Estimated by a model fitted to DFT

film of orthorhombic YF3(101) on tetragonal SrWO4(112) by estimated r²SCAN+rVV10 -> ideal work of separation (W_sep) 1.1 J m⁻²
film of cubic PrMg(110) on tetragonal MnIr(110) by estimated r²SCAN+rVV10 -> ideal work of separation (W_sep) 3.1 J m⁻²
film of orthorhombic Cr3C2(001) on orthorhombic Y3Ge5(011) by estimated r²SCAN+rVV10 -> ideal work of separation (W_sep) 3.4 J m⁻²
P-62m Yb3Si5(10-11) on Pm-3n Mo3Ga(110) by estimated r²SCAN+rVV10 -> ideal work of separation (W_sep) 3.8 J m⁻²
Fm-3m Co(100) on Pnma MoO3(100) by estimated r²SCAN+rVV10 (remark: this method failed a lab check: work of separation) -> ideal work of separation (W_sep) 1.5 J m⁻²
Pnnm NiSb2(101) on P63/mmc La(0001) by estimated r²SCAN+rVV10 -> ideal work of separation (W_sep) 2.5 J m⁻²
film of tetragonal Ta2Se(001) on tetragonal Nb21S8(100) by estimated r²SCAN+rVV10 -> ideal work of separation (W_sep) 1.6 J m⁻²
Fm-3m Pd(110) on Im-3m Nb(110) by estimated r²SCAN+rVV10 -> ideal work of separation (W_sep) 5.1 J m⁻²